Machine-learning estimates, not calculations

We ran ML-estimated r2SCAN+rVV10 on Sc(0001) bonded to MgTiO₃(0001) (remark: this method failed a lab check: a work of adhesion's change between two substrates) and found that its W_sep is 2.63 J m⁻².

When Pm-3m TaIr₃(110)/P6₃/mmc Ru(0001) is calculated with ML-estimated r2SCAN+rVV10, the W_sep is 4.99 J m⁻².

We ran ML-estimated r2SCAN+rVV10 on F-43m GaP(111)A/R-3m Ca₂AsI(0001) and found that its W_sep is 0.6 J m⁻².

When Pm-3m NdCd(100)/P-4m2 InGaSb₂(100) [zincblende (110)] is calculated with ML-estimated r2SCAN+rVV10 (remark: this method failed a lab check: work of separation), the W_sep is 2.05 J m⁻².